Approximate values from a learned model for possibly hypothetical materials (not first-principles results)

* IrMnNi2 [P4/mmm]: ML-r2SCAN phonon-limited resistivity at 300 K 12.5 μΩ cm
* CoRuScTi [P4mm]: ML-r2SCAN plasma frequency 3.52 eV
* OSeTi [P2_13]: ML-rev-vdW-DF2 predicted band gap 0.93 eV
* CdSnO3 [R-3], (11-26) surface: ML-r2SCAN ionization energy 6.65 eV
* glassy Si0.67Mg0.17La0.16O0.7N0.7: ML-r2SCAN+rVV10 (remark: a learned potential made the glass) density 3.63 g/cm³
* Ba2In5P5 [Pnma], N-on-P substitution (N_P), defect formation energy minimized over growth conditions: ML-r2SCAN+rVV10 with HSE06 band edges (remark: further charges may be stable) formation energy with Fermi level in mid gap 1.79 eV
* Pmc21 ScAlN2(100) [wurtzite (11-20)] on P-6m2 MoC(10-10), fit 3: ML-r2SCAN+rVV10 (remark: this method failed a lab check) work of separation 2.64 J/m²
* monolayer SnS on PtTe2: ML-r2SCAN+rVV10 unrelaxed work of separation 0.36 J/m²
* TaVAl [Amm2]: ML-r2SCAN plasma frequency 1.77 eV
* Al2O4 [I-42d]: ML-r2SCAN electronic permittivity by r2SCAN 2.21
* F2O3WZn [Cmcm], H at an interstitial site (H_i): ML-r2SCAN with HSE06 band edges (remark: further charges may be stable) transition level above valence band (+1/0) 4.10 eV
* CsS (101) with an AlInN2 (100) [wurtzite (11-20)] overlayer: ML-r2SCAN+rVV10 with HSE06 band edges valence offset (film less substrate) 0.09 eV
* CeO2 [Fm-3m], Fe on Ce's site: ML-r2SCAN with HSE06 band edges (remark: further charges may be stable) transition level above valence band (+1/0) 1.20 eV
* Ge2La5Ni [Pbam], (041) face: ML-r2SCAN+rVV10 work function 2.99 eV
* Pd2Y [I4_1/amd]: ML-r2SCAN shear modulus 38.8 GPa
* Ir3Ag deposited on a-HfO2: ML-r2SCAN (remark: a learned potential made the glass; this method failed a lab check) effective work function 4.35 eV